Estimates, from a fitted model

# ML-estimated high-frequency relative permittivity; ML-estimated bulk modulus B [gigapascals]; ML-estimated atomic volume Ω [Å³ per atom]; ML-estimated Hill shear modulus [GPa]; ML-estimated band gap [eV]
KRbGa<sub>2</sub>BrCl<sub>7</sub>: 2.61 12.5 30 6.0 5.23
Cu<sub>2</sub>Nd<sub>2</sub>O<sub>6</sub>Sr: 5.9 120 13.1 69 1.56